Estimated by a model fitted to DFT

| Crystal | Symmetry | System | Functional | Result |
|---|---|---|---|---|
| 2H-WS2 | P63/mmc | N on S's site next to Zr on W's site | ML-hybrid DFT (HSE06) | binding energy of the complex for (N_S–Zr_W)′′ from N_S′ + Zr_W′ (positive if bound) -0.1 eV |
| α-quartz SiO2 | P3221 | Sr on Si's site next to interstitial K | ML-predicted hybrid DFT (HSE06) | binding energy of the complex for E_F at the CBM (positive if bound) 0.31 eV |
| corundum (aluminium oxide) | - | Li_Al–O_i pair | estimated hybrid DFT (HSE06) | binding energy of the complex for (Li_Al–O_i)^{•} from Li_Al^{×} + O_i^{•} (positive if bound) 1.85 eV |
| hexagonal boron nitride | - | Mg_B–Nb_B pair | ML-estimated hybrid DFT (HSE06) | binding energy of the complex for (Mg_B–Nb_B)^{•} from Mg_B^{×} + Nb_B^{•} (positive if bound) 2.65 eV |
| 4H-carborundum | - | F_Si–C_i pair | estimated hybrid DFT (HSE06) | binding energy of the complex for E_F at the VBM (positive if bound) 1.11 eV |
| m-hafnium dioxide | - | N_O–N_O pair | ML-estimated hybrid DFT (HSE06) | binding energy of the complex for (N_O–N_O)^{•••} from N_O^{•} + N_O^{••} (positive if bound) 3.45 eV |
| bixbyite In2O3 | Ia-3 | S on O's site next to Ti on In's site | estimated hybrid DFT (HSE06) | binding energy of the complex for (S_O–Ti_In)^{•••••••} from S_O^{••••••} + Ti_In^{•} (positive if bound) -0.92 eV |
| B1 magnesia | - | H_i–K_i pair | ML-estimated hybrid DFT (HSE06) | binding energy of the complex for neutral pair from neutral constituents (positive if bound) 3.15 eV |
| wurtzite gallium(III) nitride | - | C_i–Ni_i pair | estimated hybrid DFT (HSE06) | binding energy of the complex for neutral pair from neutral constituents (positive if bound) 1.04 eV |
| alpha-quartz GeO2 | P3121 | Ga on O's site next to Zr on Ge's site | ML-hybrid DFT (HSE06) | binding energy of the complex for (Ga_O–Zr_Ge)′ from Ga_O′ + Zr_Ge^{×} (positive if bound) 0.11 eV |
| 2H-aluminium nitride | - | As replacing Al paired with a vanadium interstitial defect | ML-predicted hybrid DFT (HSE06) | binding energy of the complex for E_F at midgap (positive if bound) 0.67 eV |
| monoclinic gallia | - | Zr_Ga–Li_i pair | ML-predicted hybrid DFT (HSE06) | binding energy of the complex for neutral pair from neutral constituents (positive if bound) -0.39 eV |